# Surrogate-model predictions for real and hypothetical materials (not first-principles results)

When IrGe2 [Pnnm] is calculated with ML-r2SCAN+rVV10, the ε2^inter(1.25 eV) is 12.2.